Machine-learning estimates, not calculations

{"compound": "Y(0001) on top of W₅Si₃(101)", "method": "surrogate r2SCAN+rVV10", "remark": "this method has passed no lab check, and failed one on pairs that react", "work of separation [J m⁻²]": 3.55}
{"compound": "P4₁32 Ta₃Al₂C(100) on top of Cmcm ZrSi₂(010)", "method": "surrogate r2SCAN+rVV10", "work of separation [J m⁻²]": 3.91}
{"compound": "Pm-3m YAg(100) on Fm-3m Pd(111)", "method": "surrogate r2SCAN+rVV10", "work of separation [J m⁻²]": 4.7}
{"compound": "P42/mnm TaO2(100) on I4/mmm ZrAl3(001)", "method": "surrogate r2SCAN+rVV10", "work of separation [J m⁻²]": 2.01}
{"compound": "Fm-3m LaH₂(111) on top of Cmc2₁ BaZnF₄(010)", "method": "surrogate r2SCAN+rVV10", "remark": "this method failed a lab check: work of separation", "work of separation [J m⁻²]": 0.63}
{"compound": "P6/mmm TaB₂(10-12) on top of F-43m YPtSb(110)", "method": "surrogate r2SCAN+rVV10", "remark": "this method failed a lab check: work of separation", "work of separation [J m⁻²]": 3.05}
{"compound": "Fdd2 Y3Ge5(001) on P4mm PbTiO3(100)", "method": "surrogate r2SCAN+rVV10", "remark": "this method failed a lab check: work of separation", "work of separation [J m⁻²]": 1.2}
{"compound": "R-3m NaInSe₂(11-20) on top of Pm-3m ScF₃(110)", "method": "surrogate r2SCAN+rVV10", "work of separation [J m⁻²]": 0.88}
{"compound": "Pm-3m VTc(100) on top of P4₂/mnm MoO₂(001)", "method": "surrogate r2SCAN+rVV10", "work of separation [J m⁻²]": 3.86}
{"compound": "F-43m AlP(110) on top of I-42d CaGeN₂(110)", "method": "surrogate r2SCAN+rVV10", "work of separation [J m⁻²]": 1.55}
{"compound": "Cmc2₁ MoP₂(010) on top of P-6m2 TaN(10-10)", "method": "surrogate r2SCAN+rVV10", "work of separation [J m⁻²]": 0.71}
{"compound": "Pm-3n V3Sb(110) on P-62m Yb3Si5(10-11)", "method": "surrogate r2SCAN+rVV10", "work of separation [J m⁻²]": 4.26}
{"compound": "P-6m2 WC(10-10) on top of P2₁/m TiS₃(10-1)", "method": "surrogate r2SCAN+rVV10", "remark": "this method failed a lab check: work of separation", "work of separation [J m⁻²]": 1.08}
{"compound": "P2/c GdTaO₄(001) on top of Pnma NdScO₃(100)", "method": "surrogate r2SCAN+rVV10", "work of separation [J m⁻²]": 2.07}
{"compound": "Sb(0001) on ZnO(11−20) (wurtzite structure)", "method": "surrogate r2SCAN+rVV10", "remark": "this method failed a lab check: a work of adhesion's change between two substrates", "work of separation [J m⁻²]": 0.55}
{"compound": "Fm-3m Mg₂Si(111) on top of Pnma SrZnO₂(100)", "method": "surrogate r2SCAN+rVV10", "work of separation [J m⁻²]": 1.3}
{"compound": "Fddd TiGe2(001) on P4/mmm FePd(001)", "method": "surrogate r2SCAN+rVV10", "work of separation [J m⁻²]": 3.91}
{"compound": "Fm-3m MgO(100) on top of Pnma CaZrO₃(100)", "method": "surrogate r2SCAN+rVV10", "work of separation [J m⁻²]": 0.76}
{"compound": "Pm-3m Ti₃AlC(100) on top of P2₁/c Ag₂SiS₃(001)", "method": "surrogate r2SCAN+rVV10", "remark": "this method failed a lab check: work of separation", "work of separation [J m⁻²]": 1.8}
{"compound": "Pnma BaBr₂(001) on top of Fm-3m Mg₂Sn(111)", "method": "surrogate r2SCAN+rVV10", "work of separation [J m⁻²]": 0.67}
{"compound": "Im-3m Li(110) on top of Pmmn Cu₃Al(001)", "method": "surrogate r2SCAN+rVV10", "work of separation [J m⁻²]": 2.02}
{"compound": "C2/m As₂Te₃(201) on top of I-42d AgGaTe₂(110)", "method": "surrogate r2SCAN+rVV10", "work of separation [J m⁻²]": 0.25}
{"compound": "Pm-3m AuZn(111) on top of Pm-3m YAg(111)", "method": "surrogate r2SCAN+rVV10", "work of separation [J m⁻²]": 3.31}
{"compound": "P63/mmc BN(0001) on R-3m RbHoO2(0001)", "method": "surrogate r2SCAN+rVV10", "work of separation [J m⁻²]": 0.2}
{"compound": "C2/m CuAl(001) on F-43m ZnTe(100)", "method": "surrogate r2SCAN+rVV10", "remark": "this method failed a lab check: work of separation", "work of separation [J m⁻²]": 1.27}
{"compound": "P63/mmc Dy(10-11) on P63/mmc WS2(0001)", "method": "surrogate r2SCAN+rVV10", "remark": "this method failed a lab check: work of separation", "work of separation [J m⁻²]": 1.46}
{"compound": "P4/nmm WO₃(001) on top of P6₃mc GaN(11-20)", "method": "surrogate r2SCAN+rVV10", "work of separation [J m⁻²]": 0.8}
{"compound": "Pm-3m SrMg(111) on top of Fm-3m TiC(100)", "method": "surrogate r2SCAN+rVV10", "work of separation [J m⁻²]": 1.65}
{"compound": "Pnma Bi₂S₃(100) on top of Fm-3m CaF₂(110)", "method": "surrogate r2SCAN+rVV10", "work of separation [J m⁻²]": 0.33}
{"compound": "P4/mmm FePd(101) on top of P6₃/mmc Ti₂AlN(0001)", "method": "surrogate r2SCAN+rVV10", "work of separation [J m⁻²]": 4.83}
{"compound": "P-43m Cu3NbS4(110) on Fm-3m Rb2S(110)", "method": "surrogate r2SCAN+rVV10", "work of separation [J m⁻²]": 1.22}
{"compound": "P-3m1 Sb₂Te(0001) on top of P6₃/mmc PdTe(10-10)", "method": "surrogate r2SCAN+rVV10", "work of separation [J m⁻²]": 0.37}